Formula; Space group; Theory; Surface energy γ [J m-2]
lithium disilicate(100) surface; #44; ML-r²SCAN; 0.83